Values estimated by a neural network for possibly hypothetical materials (not calculations).

Q: What does ML-r2SCAN+rVV10 and r2SCAN give for TlH10C10P2O2Cl (space group C2)?
A: The absolute hydrostatic piezoelectric constant d_h is 4.51 pC/N.

Q: What does ML-r2SCAN give for Sr3Al3N2SbO14 (space group P321)?
A: The absolute hydrostatic piezoelectric constant d_h is 0.02 pC/N.